Estimates for ideal, clean interfaces

PtSb(10-10)/Ag(100) junction / ML-predicted r2SCAN+rVV10 / separation work: 1.37 J m-2
ZnAl2O4(111)/Ta3N5(001) junction / ML-predicted r2SCAN+rVV10 / separation work: 2.79 J m-2
SrGd2O4(100)/Sr2PdO3(001) junction / ML-predicted r2SCAN+rVV10 / separation work: 1.1 J m-2
Bi2Ir2O7(111)/NdGa2(0001) junction / ML-predicted r2SCAN+rVV10 / separation work: 4.41 J m-2
Pm-3m TmAu(111) on F-43m ZnTe(100) / ML-predicted r2SCAN+rVV10 (remark: this method failed a lab check: work of separation) / separation work: 1.77 J m-2
Ta2N(10-10)/TiAl3(112) junction / ML-predicted r2SCAN+rVV10 / separation work: 3.78 J m-2
NaCl(100)/CuPN2(110) junction / ML-predicted r2SCAN+rVV10 / separation work: 0.4 J m-2
CoAl2O4(100)/Si3Ge(110) [diamond structure (100)] junction / ML-predicted r2SCAN+rVV10 / separation work: 2.69 J m-2
Tm(10-10)/Co2B(211) junction / ML-predicted r2SCAN+rVV10 / separation work: 4.13 J m-2
hexagonal Co(10-10)/NdOCl(001) junction / ML-predicted r2SCAN+rVV10 (remark: this method failed a lab check: work of separation) / separation work: 0.6 J m-2
Sr3P2O8(0001)/Ba4Sb2O(101) junction / ML-predicted r2SCAN+rVV10 / separation work: 0.86 J m-2
V(110)/CaPtO3(001) junction / ML-predicted r2SCAN+rVV10 (remark: this method failed a lab check: work of separation) / separation work: 4.99 J m-2
Pb(100)/Zr3AlN(021) junction / ML-predicted r2SCAN+rVV10 / separation work: 2.17 J m-2
YbSi2(10-11)/tetragonal BaTiO3(110) junction / ML-predicted r2SCAN+rVV10 (remark: this method failed a lab check: work of separation) / separation work: 1.51 J m-2
MgTiO3(01-12)/Fe2O3(01-12) junction / ML-predicted r2SCAN+rVV10 / separation work: 3.05 J m-2
C2/m Ni3Sn4(100) on Fm-3m Ca(100) / ML-predicted r2SCAN+rVV10 / separation work: 2.28 J m-2
Pt2Si(100)/ScPt(111) junction / ML-predicted r2SCAN+rVV10 / separation work: 3.16 J m-2
YCu5(0001)/fcc Co(111) junction / ML-predicted r2SCAN+rVV10 / separation work: 3.68 J m-2
Pm-3m TbHg(100) on F-43m BN(110) / ML-predicted r2SCAN+rVV10 (remark: this method failed a lab check: work of separation) / separation work: 2.28 J m-2
V2MoO8(010)/Cu3TaSe4(110) junction / ML-predicted r2SCAN+rVV10 / separation work: 0.62 J m-2
CaMg2N2(10-11)/MgGeAs2(110) junction / ML-predicted r2SCAN+rVV10 / separation work: 0.72 J m-2
Pd3S(001)/NbAs2(20-1) junction / ML-predicted r2SCAN+rVV10 / separation work: 2.42 J m-2
ZrH2(101)/Si2N2O(010) junction / ML-predicted r2SCAN+rVV10 (remark: this method failed a lab check: work of separation) / separation work: 1.94 J m-2
Cd(0001)/BaMg2As2(10-11) junction / ML-predicted r2SCAN+rVV10 (remark: this method failed a lab check: work of separation) / separation work: 0.69 J m-2
P-1 CaGe2O5(010) on C2/m MgV2O6(001) / ML-predicted r2SCAN+rVV10 / separation work: 1.05 J m-2
CoAl2O4(111)/K2SiF6(111) junction / ML-predicted r2SCAN+rVV10 / separation work: 0.41 J m-2
CuS(0001)/hexagonal GaN(0001)A junction / ML-predicted r2SCAN+rVV10 (remark: this method failed a lab check: work of separation) / separation work: 1.95 J m-2
Fm-3m ScS(100) on Pm-3m RuAl(110) / ML-predicted r2SCAN+rVV10 / separation work: 2.37 J m-2
Pd2B(101)/Ni3B(010) junction / ML-predicted r2SCAN+rVV10 / separation work: 4.29 J m-2
Os(0001)/WN(10-10) junction / ML-predicted r2SCAN+rVV10 / separation work: 3.15 J m-2
Au(111)/LaPO4(010) / ML-predicted r2SCAN+rVV10 (remark: this method failed a lab check: a work of adhesion's change between two substrates) / ideal work of separation (W_sep): 0.53 J m-2
As2SO6(001)/CdAs2(110) junction / ML-predicted r2SCAN+rVV10 / separation work: 0.59 J m-2